# Neural-network predictions for possibly hypothetical materials

When AsF3 [P-1] is calculated with ML-r2SCAN+rVV10, the hole effective mass mp* is 3.8 mₑ.
When C15H13IN2OS [P-1] is calculated with ML-r2SCAN+rVV10, the hole effective mass mp* is 8.0 mₑ.
When C4H2N5O6Rb [Pc] is calculated with ML-r2SCAN+rVV10, the hole effective mass mp* is 14.4 mₑ.
When USnTe4 [Cmc21] is calculated with ML-r2SCAN+rVV10, the hole effective mass mp* is 1.69 mₑ.
We ran ML-DFT (r2SCAN) on KLi6NbO6 [P1] and found that its hole effective mass mp* is 3.5 mₑ.
We ran ML-DFT (r2SCAN) on CuSeO4 [Cccm] and found that its hole effective mass mp* is 4.4 mₑ.
When Cs6K9B5As10 [P42/mnm] is calculated with ML-DFT (r2SCAN), the hole effective mass mp* is 4.5 mₑ.
When Sr2ZrSnO6 [P21/c] is calculated with ML-DFT (r2SCAN), the hole effective mass mp* is 3.6 mₑ.
When OsAs12O20 [I23] is calculated with ML-DFT (r2SCAN), the hole effective mass mp* is 4.2 mₑ.
We ran ML-r2SCAN+rVV10 on AgNpH2Cl8 [Cmm2] and found that its hole effective mass mp* is 4.7 mₑ.
We ran ML-r2SCAN+rVV10 on KNaMgF4 [P21/m] and found that its hole effective mass mp* is 5.3 mₑ.
We ran ML-r2SCAN+rVV10 on W3H10BaNO9P3 [P-1] and found that its hole effective mass mp* is 9.3 mₑ.
We ran ML-DFT (r2SCAN) on Li2BaNb2O7 [I4/mmm] and found that its hole effective mass mp* is 2.74 mₑ.
We ran ML-r2SCAN+rVV10 on Ge2SeS [Pmc21] and found that its hole effective mass mp* is 0.68 mₑ.
When C12H14Br2N2AuS [P-1] is calculated with ML-r2SCAN+rVV10, the hole effective mass mp* is 5.9 mₑ.
We ran ML-r2SCAN+rVV10 on C10H12ClN5O3 [P21] and found that its hole effective mass mp* is 9.5 mₑ.
When CsBaGeF7 [Cmcm] is calculated with ML-DFT (r2SCAN), the hole effective mass mp* is 10.4 mₑ.
When Ba2CaAl2As4 [C2/m] is calculated with ML-r2SCAN+rVV10, the hole effective mass mp* is 0.61 mₑ.
We ran ML-DFT (r2SCAN) on Ta2Si2TeSO14 [C2/m] and found that its hole effective mass mp* is 5.4 mₑ.
We ran ML-DFT (r2SCAN) on K3AlGe2O7 [R3] and found that its hole effective mass mp* is 14.7 mₑ.
When Ba4Fe2CrO10 [Cmce] is calculated with ML-r2SCAN+U, the hole effective mass mp* is 7.4 mₑ.
When Zn3SnF8 [Cm] is calculated with ML-r2SCAN+U, the hole effective mass mp* is 3.3 mₑ.
When Mg3MnF8 [R-3m] is calculated with ML-r2SCAN+U+rVV10, the hole effective mass mp* is 10.7 mₑ.
When La2W3O12 [C222] is calculated with ML-DFT (r2SCAN), the hole effective mass mp* is 7.5 mₑ.